Machine-learning estimates:

## calcium metaantimonate (CaSb2O6) in #162, (10-11) slab, from the bulk band edges
ML-HSE06 results
IP: 8.91 eV

## GeInO3 in P63/mmc, (10-12) surface, from the bulk band edges
ML-r2SCAN results
IP: 6.59 eV

## Co7H4P6O24 (1-21) surface in #2, from the bulk band edges
ML-HSE06 results
IP: 7.60 eV

## Ti4Ca5O13 (010) surface in #36, from the bulk band edges
ML-r2SCAN results
IP: 6.16 eV

## Ac2MgO4 (210) surface in #91, from the bulk band edges
ML-r2SCAN results
IP: 4.51 eV

## RbBa2GaSe4 in Pnma, (121) surface, from the bulk band edges
ML-r2SCAN+rVV10 results
IP: 4.72 eV

## CdSiAsP in Cc, (010) surface, from the bulk band edges
ML-HSE06 results
IP: 5.55 eV

## Cd2MgF6 (010) surface in #14, from the bulk band edges
ML-HSE06 results
IP: 10.30 eV